Rough figures, taken from calculations and perturbed at random

1. diamond cubic Si, Cᵢ-Oᵢ associate: approximate HSE06 binding energy for Cᵢ⁺ + Oᵢ⁰ -> (Cᵢ–Oᵢ)⁺ (positive means attraction) 1.37 eV
2. h-BN, Al_{B}-O_{N} associate: approximate HSE06 binding energy for Al_{B}⁰ + O_{N}⁰ -> (Al_{B}–O_{N})⁰ (positive means attraction) 2.04 eV
3. 4H-SiC in P63mc, Ge on Si's site next to a vacancy of C: approximate HSE06 ε(+/0) − Ev 2.29 eV
4. ferroelectric orthorhombic HfO₂, C_{O}-Y_{Hf} associate: approximate HSE06 Ec − ε(2−/3−) 2.3 eV
5. cubic Y2O3 in Ia-3, N on O's site next to Si on Y's site: approximate HSE06 binding energy for N_{O}⁰ + Si_{Y}⁺ -> (N_{O}–Si_{Y})⁺ (positive means attraction) 0.76 eV
6. HfZrO₄ in Pc, W_{Hf}-Hᵢ associate, ordered arrangement of the alloy atoms: approximate HSE06 binding energy for W_{Hf}⁰ + Hᵢ⁻ -> (W_{Hf}–Hᵢ)⁻ (positive means attraction) 0.08 eV
7. monoclinic Ga₂O₃, S_{O}-Sn_{Ga} associate: approximate HSE06 (remark: S_O–Sn_Ga(+5) may not be converged) ε(5+/3+) − Ev 0.78 eV
8. wurtzite GaN, Al_{Ga}-Hᵢ associate: approximate HSE06 binding energy for Fermi level in the middle of the gap (positive means attraction) 0.07 eV
9. InGaZnO₄ in P2/m, Zn_{Ga}-Vac_{Ga} associate, ordered arrangement of the alloy atoms: approximate HSE06 (remark: the host may rearrange around Zn_Ga–v_Ga(0); the host may rearrange around v_Ga(0); v_Ga can rearrange into a lower defect) binding energy for neutral pair from neutral constituents (positive means attraction) 0.99 eV
10. α-Al₂O₃ in R3̄c, Y_{Al}: approximate HSE06 (remark: at or just beyond a band edge in HSE06) ε(0/−) − Ev 7.97 eV
11. A-La₂O₃, N_{O}-Hᵢ associate: approximate HSE06 (remark: the host may rearrange around N_O–H_i(+2)) ε(2+/0) − Ev 1.84 eV
12. zincblende InP, Cd_{In}-O_{P} associate: approximate HSE06 binding energy for neutral pair from neutral constituents (positive means attraction) 1.47 eV
13. AlN in P6₃mc, Sb diffusing interstitially, wurtzite, 1- charge state: approximate r2SCAN (remark: r2SCAN's barrier changed by +0.52 eV from the smaller supercell to the larger, so it may not be converged in the cell's size) migration energy for two-dimensional diffusion in the (0 0 1) plane 2.28 eV
14. alpha-quartz SiO2 in P3221, N on O's site next to N on O's site: approximate HSE06 binding energy for N_{O}⁻ + N_{O}⁻ -> (N_{O}–N_{O})²⁻ (positive means attraction) -0.76 eV
15. monoclinic ZrO2 in P21/c, Hf on Zr's site next to Y on Zr's site: approximate HSE06 ε(0/−) − Ev 0.6 eV